Ti₄RhZn₂S (#187) by ML-r2SCAN → λ_dip (reflectance) 485 nm
Ba₂TbZr₂Ga₉Ir₉ (#123) by ML-r2SCAN → DOS at E_F 0.391 per eV per atom
Ba3InBi6Sb3S18 (P2/c), at 300 K by ML-r2SCAN+rVV10 → lattice thermal conductivity at a grain size of 100 nm 0.58 W/mK
silver thioarsenate (Ag₃AsS₄) (#121) by ML-r2SCAN and r2SCAN+rVV10 → normal-incidence reflectivity from ε_∞ 0.227
HfNb2SnO9 (P42/nmc) by ML-r2SCAN shifted to the HSE06 gap → direct absorption onset at α = 10 μm⁻¹ 4.95 eV
MnRh₄Sn₂ (#166) by ML-r2SCAN → interband part of Im ε(ω) at a photon energy of 5 eV 7.35
EuZnTaCl (#129) by ML-r2SCAN+U → Curie-Weiss temperature θ_CW 19 K
SrScFeTiO6 (R3), at 300 K by ML-r2SCAN+U → heat capacity at constant volume (C_v) 2.77 MJ/(m³ K)
TaNbGeO₆ (#1) by ML-r2SCAN → elastic constant C12 82 GPa
Y₄Mn₂VPd₇Au (#194) by ML-r2SCAN → visible light transmittance of a 10 nm film 27.7 %
BaO(100)/KLaS₂(101̄4) interface by ML-r2SCAN+rVV10 → dipole potential step across the interface -1.71 eV
W₂Ir₃Zr (#123) by ML-r2SCAN → DOS at E_F 0.553 per eV per atom
SrYPt2Zn2 (P-3m1) by ML-r2SCAN → cohesive energy with SOC 4.05 eV atom⁻¹
La₃Ni₂Ag₂Si₄ (#71) by ML-r2SCAN → elastic constant C66 45.3 GPa
LaNiBi (#216) by ML-r2SCAN with spin–orbit coupling → valence-band spin splitting 0.01 meV
NaPd(SO4)2 (C2/m) by ML-r2SCAN → electron effective mass for density of states calculations 6.5 m0